Estimates, from a fitted model

Columns: ML-estimated atomic volume Ω [Å³]; ML-estimated thermal conductivity κ [W/(m K)]; ML-estimated Debye characteristic temperature [kelvin]; ML-estimated enthalpy of formation from the elements [eV/atom]
K5TlCuSe3O3: 25.4 0.63 190 -1.20
ZnFeCoO4: 10.21 6.9 540 -1.65
Nd3Sb2: 29.8 5.3 210 -1.19
Cs9Sm3Sn12O32F2: 16.55 1.9 360 -2.30
MgH6C4BrN3: 12.30 2.7 300 -0.27
CsScCdSb4Se9: 28.8 0.43 180 -0.66
ScAu4: 17.26 50 210 -0.53
K2Si3OF12: 14.38 1.4 300 -3.40
Sr3Al3Ge2AsO14: 13.12 1.8 480 -2.87
MnNd14: 33.2 5.3 160 -0.04
CuAsBe: 13.38 6.9 340 -0.16
YbH3NCl3: 16.14 2.1 230 -1.44
AgO2: 12.13 14 310 0.08
C2SNOCl: 18.22 2.1 180 -0.14
CsRb4H4IN2O3: 21.7 0.75 160 -1.12
Tl0.8Cs0.2H2C3S: 15.13 1.5 170 0.10
CaSm2PtO5 (P4/mbm, #127): 13.55 2.1 370 -2.98
SrRhCd2: 23.1 29 200 -0.34
La3InO6 (Pnnm, #58): 16.22 2.7 360 -3.29
NaMnO4 (Cmcm): 14.21 2.9 290 -1.35
Ga5Cu36Pb8: 14.31 42 260 0.00
B4ZnH10S2Cl2: 12.67 1.6 250 -0.36
K3AuO3: 19.87 1.4 240 -1.24
Re2Ni2GeC: 11.76 10 340 -0.03